crystal	symmetry	system	theory	ΔE_ads(CO) at the r²SCAN level [eV]
Ba2SiSb6	C2/m	(010) surface	ML-r2SCAN meta-GGA	-0.5